{"formula": "orthorhombic TbCoSi2", "sg": "Cmcm, No. 63", "xc": "ML-r²SCAN", "E_form [eV/atom]": -0.8}
{"formula": "monoclinic N6H6S6", "sg": "P21/c, No. 14", "xc": "ML-r2SCAN+rVV10", "E_form [eV/atom]": 0.0}
{"formula": "BPSe4", "sg": "I222", "xc": "ML-r2SCAN+rVV10", "remark": "without LO-TO splitting", "highest phonon wavenumber at q = 0 (without LO–TO splitting) [cm^-1]": 622}
{"formula": "ScNbFe2Ge2", "sg": "R3m", "xc": "ML-r²SCAN", "hole mass [m_e]": 1.3}
{"formula": "amorphous As49Te40S11", "xc": "ML-r2SCAN+rVV10", "remark": "a learned potential made the glass", "formation energy [eV/atom]": 0.1}
{"formula": "orthorhombic ordered GeSe1.5S0.5", "sg": "I212121, No. 24", "xc": "ML-r2SCAN+rVV10", "E_form [eV/atom]": -0.3}
{"formula": "amorphous Ga0.49Ag0.09In0.08Te0.34", "xc": "ML-r²SCAN", "remark": "a learned potential made the glass", "total dielectric constant (electronic + ionic)": 24}
{"formula": "Pm-3m YAg(110) on Pnma CaZrO3(010)", "xc": "ML-r2SCAN+rVV10 with HSE06 band edges", "remark": "this method failed a lab check", "Φ_Bn [eV]": 1.0}
{"formula": "monoclinic CrAsP", "sg": "C2/m, No. 12", "xc": "ML-optB86b-vdW", "predicted band-gap energy [eV]": 0.0}
{"formula": "CoAl(110) on ZrO2(100) (polar orthorhombic hafnia structure)", "xc": "ML-r2SCAN+rVV10", "remark": "this method failed a lab check", "work of separation (WoS) [J/m²]": 1.6}
{"formula": "tetragonal Sr2TiB2O7", "sg": "P-421m, No. 113", "case": "(100) slab", "xc": "ML-r²SCAN", "surface energy [J/m²]": 0.8}
{"formula": "Pd3Ba/a-HfO2", "xc": "ML-r²SCAN", "remark": "a learned potential made the glass", "unrelaxed W_ad [J/m²]": 1.8}
{"formula": "monoclinic La16Co2OsRu3", "sg": "C2/m, No. 12", "xc": "ML-r²SCAN", "plasma energy ħω_p [eV]": 2.0}
{"formula": "amorphous Fe0.04Sb0.35Te0.61", "xc": "ML-r2SCAN with HSE06's shift", "remark": "a learned potential made the glass; this method failed a lab check", "predicted E_Tauc [eV]": 0.6}
{"formula": "tetragonal Ta4Co5P5", "sg": "I-4, No. 82", "case": "vacancy on the Co sublattice", "xc": "ML-r2SCAN with HSE06 band edges", "remark": "further charges may be stable", "E(0/−1) - E_VBM [eV]": 1.5}
{"formula": "monoclinic MnAl2MoO6", "sg": "C2/c, No. 15", "xc": "ML-r2SCAN+U and HSE06", "high-frequency dielectric constant": 3.8}
{"formula": "monoclinic Fe5SiO8", "sg": "P21/c, No. 14", "xc": "ML-r2SCAN+U", "hole mass [m_e]": 16}
{"formula": "amorphous silicon tantalum oxynitride (Ta/(Si+Ta) = 0.13, N/(N+O) = 0.26)", "xc": "ML-r²SCAN", "remark": "a learned potential made the glass", "predicted electronic gap counting tail states [eV]": 2.5}
{"formula": "Fe (110)/FeB-structured TiSi (001) interface", "xc": "ML-r2SCAN+rVV10", "remark": "this method failed a lab check", "work of separation (WoS) [J/m²]": 3.7}
{"formula": "triclinic Cs3Rb3Ce4Cu2Se12", "sg": "P1, No. 1", "xc": "ML-r2SCAN+rVV10", "predicted band-gap energy [eV]": 0.6}
{"formula": "Al0.0625Ga0.9375As/AlAs0.75P0.25 on In0.35Ga0.65As(001)", "xc": "ML-HSE06+SOC", "remark": "this method failed a lab check", "VBM of Al0.0625Ga0.9375As relative to AlAs0.75P0.25 [eV]": 0.6}
{"formula": "rhombohedral CaCoNi", "sg": "R32, No. 155", "case": "(01-12) slab", "xc": "ML-r²SCAN", "surface energy [J/m²]": 1.2}
{"formula": "BeGaIrO6", "sg": "P-31c", "xc": "ML-r²SCAN", "remark": "without LO-TO splitting", "highest phonon wavenumber at q = 0 (without LO–TO splitting) [cm^-1]": 801}
{"formula": "CoSi2 (111)–1L MoSi2N4 interface", "xc": "ML-r2SCAN+rVV10", "work per unit area to rigidly separate the interface [J/m²]": 0.3}